Machine-learning estimates, not calculations

ML-predicted r²SCAN+rVV10 gives fcc Al (111)/orthorhombic SrCaSn (001) (remark: this method failed a lab check: work of separation) a work of separation W_sep of 1.1 J/m^2.

ML-predicted r²SCAN+rVV10 gives Ca (001)/CoSi2 (110) (fluorite type) (remark: this method has passed no lab check, and failed one on pairs that react) a work of separation W_sep of 2.3 J/m^2.

ML-predicted r²SCAN+rVV10 predicts that Cmcm CaTi2O4(001) on R-3c Ga2O3(10-11) (remark: this method failed a lab check: work of separation) has a work of separation W_sep of 2.2 J/m^2.

ML-predicted r²SCAN+rVV10 gives orthorhombic TlI (001)/rhombohedral RbNdSe2 (10-14) a work of separation W_sep of 0.4 J/m^2.

ML-predicted r²SCAN+rVV10 predicts that bcc Nb (110)/trigonal SrSb2O6 (10-12) (remark: this method failed a lab check: work of separation) has a work of separation W_sep of 3.4 J/m^2.

ML-predicted r²SCAN+rVV10 gives bcc W (110)/spinel ZnRh2O4 (111) (remark: this method failed a lab check: work of separation) a work of separation W_sep of 3.1 J/m^2.

ML-predicted r²SCAN+rVV10 predicts that orthorhombic BaI2 (100)/orthorhombic ZnGeN2 (010) has a work of separation W_sep of 0.5 J/m^2.

ML-predicted r²SCAN+rVV10 gives α-V2C (111)/cubic GaSb (110) (remark: this method failed a lab check: work of separation) a work of separation W_sep of 2.4 J/m^2.

ML-predicted r²SCAN+rVV10 gives Pbcn W2C(111) on P4/mbm YB4(001) a work of separation W_sep of 4.7 J/m^2.

ML-predicted r²SCAN+rVV10 predicts that I4/mcm Ta2Ni(101) on Im-3m Ta(110) has a work of separation W_sep of 4.8 J/m^2.

ML-predicted r²SCAN+rVV10 predicts that P63/mmc Cr2AlC(0001) on F-43m InP(110) (remark: this method failed a lab check: work of separation) has a work of separation W_sep of 3.1 J/m^2.

ML-predicted r²SCAN+rVV10 gives Fd-3m Pd13Te3(100) on P42/m PdS(001) (remark: this method failed a lab check: work of separation) a work of separation W_sep of 2.3 J/m^2.

ML-predicted r²SCAN+rVV10 predicts that orthorhombic YSi (010)/tetragonal Bi2O2Se (101) (remark: this method failed a lab check: work of separation) has a work of separation W_sep of 1.4 J/m^2.

ML-predicted r²SCAN+rVV10 predicts that cubic Mo3Si (110)/cubic PbS (110) (remark: this method failed a lab check: work of separation) has a work of separation W_sep of 2.5 J/m^2.

ML-predicted r²SCAN+rVV10 predicts that L21 Co2MnAl (100)/L12 CuAu3 (100) has a work of separation W_sep of 4 J/m^2.

ML-predicted r²SCAN+rVV10 gives hexagonal NbAu2 (10-10)/orthorhombic W2C (101) a work of separation W_sep of 5.5 J/m^2.